* Sr2IrPtZn6 [Fm-3m], Sr migration by the vacancy mechanism, path: the easiest: ML-r²SCAN on a learned potential's paths activation energy for migration 1.05 eV
* β-In0.25Ga1.75O3–β-In0.5Ga1.5O3 heterointerface, coherently strained to (001)-oriented β-Al0.25Ga1.75O3: an ML model of a dielectric-dependent hybrid + SOC (remark: this method failed a lab check) conduction band offset of β-In0.5Ga1.5O3 with respect to β-In0.25Ga1.75O3 -0.19 eV